ML-r²SCAN+D3 predicts that a-SbSe (remark: a learned potential made the glass) has a formation energy of -0.14 eV per atom.

ML-r²SCAN predicts that orthorhombic VRu2Ir (Ama2, #40) has a ħω_p of 4.40 eV.

ML-r²SCAN+rVV10 predicts that rhombohedral AlF3(01-12) on a cubic LaH2(111) substrate (remark: this method failed a lab check) has a work of separation of 1.15 J/m².

ML-r²SCAN+rVV10 predicts that the (0001) surface of ZrMgO3 (R-3) has an ionization energy of 6.07 eV.

an ML model of a dielectric-dependent hybrid with spin–orbit coupling gives SrHfO3/BaSnO3 on Ba0.5Pb0.5HfO3(001) (remark: this method failed a lab check) a valence band offset ΔEv (positive if lower in BaSnO3) of 0.01 eV.

ML-r²SCAN gives ZrWIr amorphous alloy (atomic ratio Zr:W:Ir = 81:15:4) (remark: a learned potential made the glass; the modulus is about 15% above a fully relaxed glass's) a Young's modulus of 73 GPa.

ML-r²SCAN and r²SCAN+rVV10 predicts that trigonal ordered InBiTe1.5Se1.5 (P3m1, #156) has a static k value of 41.7.

ML-r²SCAN+rVV10 with HSE06 band edges predicts that the cubic SrF2(110)/cubic ZnS(110) interface, coincidence cell 2 has a valence band offset ΔEv (positive if lower in ZnS) of -4.14 eV.